| Compound | Symmetry | Case | Functional | Result |
|---|---|---|---|---|
| Y2RuSnC | P4/mmm | - | ML-DFT (r2SCAN) | plasma frequency 4.87 eV |
| MgIn4N5 | I-4 | (100) facet | ML-RPBE | adsorption energy of H by RPBE -1.53 eV |